Surrogate-model predictions

With ML-predicted HSE, we obtain for the N-Sr pair (NB–SrB) in h-BN [P6₃/mmc, No. 194] an association energy for N_B⁰ + Sr_B⁰ -> (N_B-Sr_B)⁰ (energy released on pairing) of 2.67 eV.
Calculations on Zr on Hf's site next to interstitial Co in monoclinic HfO2 [P21/c] with ML-HSE yield an association energy for Zr_Hf⁰ + Coᵢ⁺ -> (Zr_Hf-Coᵢ)⁺ (energy released on pairing) of 0.03 eV.
With surrogate HSE, we obtain for the Ag-O pair (Ag_C–Oᵢ) in diamond (C) an association energy for Ag_C³⁻ + Oᵢ⁰ -> (Ag_C-Oᵢ)³⁻ (energy released on pairing) of 1.45 eV.
With ML-estimated HSE, we obtain for the Sc-N pair (Sc_In–Nᵢ) in bixbyite In₂O₃ [Ia-3, No. 206] an association energy for Sc_In⁰ + Nᵢ⁺ -> (Sc_In-Nᵢ)⁺ (energy released on pairing) of 0.46 eV.
With ML-HSE, we obtain for the Ni-vacancy pair (NiMg–VO) in MgO an association energy for Ni_Mg⁰ + Vac_O⁺ -> (Ni_Mg-Vac_O)⁺ (energy released on pairing) of 0.43 eV.
With estimated HSE, we obtain for the Mo-Ta pair (MoW–TaW) in 2H-WS₂ an association energy for Mo_W⁰ + Ta_W⁻ -> (Mo_W-Ta_W)⁻ (energy released on pairing) of -0.16 eV.
Calculations on Ti on Ga's site next to interstitial Ga in β-Ga2O3 [C2/m] with estimated HSE yield an association energy for n-type limit, EF = Ec (energy released on pairing) of 0.29 eV.
Calculations on the Au-Ni pair (Au_Si–Niᵢ) in Si with surrogate HSE yield an association energy for neutral pair from neutral constituents (energy released on pairing) of 0.64 eV.
Calculations on Cl on As's site next to a vacancy of As in zinc-blende AlAs [F-43m] with ML-predicted HSE yield an association energy for neutral pair from neutral constituents (energy released on pairing) of 1.31 eV.
With surrogate HSE, we obtain for the Ba-Si pair (BaZr–SiO) in baddeleyite (ZrO₂) an association energy for neutral pair from neutral constituents (energy released on pairing) of 4.71 eV.
With ML-predicted HSE, we obtain for the F-Y pair (FAs–YGa) in CuAu-type In₀.₅Ga₀.₅As (an ordered alloy) an association energy for F_As²⁺ + Y_Ga⁰ -> (F_As-Y_Ga)²⁺ (energy released on pairing) of 0.82 eV.
With ML-HSE, we obtain for C on O's site next to Mg on Ti's site in tetragonal SrTiO3 [I4/mcm] an association energy for C_O⁶⁺ + Mg_Ti²⁻ -> (C_O-Mg_Ti)⁴⁺ (energy released on pairing) of 1.15 eV.
Calculations on the Mn-Ni pair (MnGa–NiGa) in GaAs with surrogate HSE yield an association energy for Mn_Ga⁰ + Ni_Ga⁰ -> (Mn_Ga-Ni_Ga)⁰ (energy released on pairing) of 0.21 eV.
Calculations on the Ga-Ge pair (GaHf–GeZr) in ordered Hf₀.₅Zr₀.₅O₂ [Pc, No. 7] (an ordered alloy) with ML-predicted HSE yield an association energy for Ga_Hf⁻ + Ge_Zr⁰ -> (Ga_Hf-Ge_Zr)⁻ (energy released on pairing) of 0.3 eV.
With surrogate HSE, we obtain for Mg on Ga's site next to S on O's site in InGaZnO4 [P2/m] (an ordered alloy) an association energy for Mg_Ga⁻ + S_O⁰ -> (Mg_Ga-S_O)⁻ (energy released on pairing) of -0.04 eV.
Calculations on the Br-H pair (Br_O–Hᵢ) in Cu₂O [Pn-3m, No. 224] with ML-HSE yield an association energy for Br_O⁺ + Hᵢ⁺ -> (Br_O-Hᵢ)²⁺ (energy released on pairing) of -0.31 eV.